ML-r2SCAN on a learned potential's paths predicts that carbon vacancy (V<sub>C</sub>) diffusion in WC (P-6m2, No. 187) (path: the easiest) has a barrier height for migration of 3.82 eV.